Estimated by a model fitted to DFT

Calculations on the nearest-neighbour pair of the Mg_Hf substitutional defect and substitutional S on the O site in o-HfO2 (Pca21) with ML-HSE06 yield a fixed-charge binding energy for Mg_Hf(-2) + S_O(+4) → Mg_Hf–S_O(+2) of 3.27 eV.
With ML-HSE06, we obtain for one Re atom in place of a host Ga atom adjacent to a single La atom replacing Ga in wurtzite GaN a binding energy (positive if they attract) (Fermi level at mid-gap) of 0.3 eV.